A fitted model's guesses for possibly hypothetical materials:

cubic FeNi$_{3}$(111) on a cubic SiGe(110) substrate, fit 2 by ML-r²SCAN+rVV10 (remark: this method failed a lab check) => work of separation 3.3 J/m²
hexagonal Be(10$\bar{1}$1) on a tetragonal AgInSe$_{2}$(101) substrate by ML-r²SCAN+rVV10 (remark: this method failed a lab check) => work of separation 1.1 J/m²
cubic Fe(110) on a rhombohedral CuCrO$_{2}$(1$\bar{1}$02) substrate, fit 2 by ML-r²SCAN+rVV10 (remark: this method failed a lab check) => work of separation 2.1 J/m²
Fm-3m NaF(100) on I4/mmm Ba2SnO4(001), fit 2 by ML-r²SCAN+rVV10 (remark: this method failed a lab check) => work of separation 0.4 J/m²
Pnma NiSi(011) on Fdd2 Y3Ge5(010), fit 2 by ML-r²SCAN+rVV10 (remark: this method failed a lab check) => work of separation 2.2 J/m²
P4/mbm Hf3Ge2(111) on P42/n Nb3Si(100) by ML-r²SCAN+rVV10 (remark: this method failed a lab check) => work of separation 4.0 J/m²
hexagonal AlN(0001)A on a rhombohedral NdAlO$_{3}$(10$\bar{1}$1) substrate by ML-r²SCAN+rVV10 (remark: this method failed a lab check) => work of separation 3.2 J/m²
cubic ScPdSb(100) on a cubic SrTiO$_{3}$(110) substrate by ML-r²SCAN+rVV10 (remark: this method failed a lab check) => work of separation 1.2 J/m²
cubic YSb(100) on an orthorhombic Bi$_{2}$TeO$_{6}$(010) substrate by ML-r²SCAN+rVV10 (remark: this method failed a lab check) => work of separation 1.8 J/m²
SiO$_{2}$(110) [I$\bar{4}$2d] on an orthorhombic Sr$_{3}$GeO(010) substrate by ML-r²SCAN+rVV10 (remark: this method failed a lab check) => work of separation 2.5 J/m²
rhombohedral MoS$_{2}$(0001) on an orthorhombic Ba$_{2}$ZnAs$_{2}$(110) substrate by ML-r²SCAN+rVV10 (remark: this method failed a lab check) => work of separation 0.5 J/m²
cubic Cu(110) on a cubic Cu(111) substrate, fit 2 by ML-r²SCAN+rVV10 (remark: this method failed a lab check) => work of separation 3.3 J/m²
cubic Mo$_{3}$Ga(110) on an orthorhombic YF$_{3}$(010) substrate by ML-r²SCAN+rVV10 (remark: this method failed a lab check) => work of separation 0.9 J/m²
cubic KZnF$_{3}$(100) on a cubic ZrOS(100) substrate by ML-r²SCAN+rVV10 (remark: this method failed a lab check) => work of separation 1.9 J/m²
trigonal NiTe$_{2}$(0001) on a hexagonal CdSe(11$\bar{2}$0) substrate by ML-r²SCAN+rVV10 (remark: this method failed a lab check) => work of separation 0.3 J/m²
cubic LiI(100) on a hexagonal Li$_{3}$N(10$\bar{1}$0) substrate by ML-r²SCAN+rVV10 (remark: this method failed a lab check) => work of separation 0.4 J/m²
rhombohedral RbSmS$_{2}$(10$\bar{1}$4) on a cubic Dy$_{2}$O$_{3}$(110) substrate by ML-r²SCAN+rVV10 (remark: this method failed a lab check) => work of separation 1.0 J/m²
tetragonal ZnAl$_{2}$Te$_{4}$(100) on a tetragonal BaWO$_{4}$(001) substrate by ML-r²SCAN+rVV10 (remark: this method failed a lab check) => work of separation 0.2 J/m²
cubic Co$_{2}$FeAl(100) on a tetragonal ZnP$_{2}$(001) substrate by ML-r²SCAN+rVV10 (remark: this method failed a lab check) => work of separation 2.6 J/m²
rhombohedral Bi(01$\bar{1}$2) on a cubic BeSe(110) substrate by ML-r²SCAN+rVV10 (remark: this method failed a lab check) => work of separation 0.2 J/m²
cubic NaI(100) on a tetragonal BiOF(001) substrate by ML-r²SCAN+rVV10 (remark: this method failed a lab check) => work of separation 0.4 J/m²
I4/m Hf5Te4(100) on R-3m Sb2Te3(0001) by ML-r²SCAN+rVV10 (remark: this method failed a lab check) => work of separation 0.4 J/m²
orthorhombic RuB$_{2}$(100) on an orthorhombic Cu$_{2}$SnTe$_{3}$(010) substrate by ML-r²SCAN+rVV10 (remark: this method failed a lab check) => work of separation 1.3 J/m²
Fm-3m SrF2(110) on Pnma Sr3SiO(001), fit 2 by ML-r²SCAN+rVV10 (remark: this method failed a lab check) => work of separation 0.8 J/m²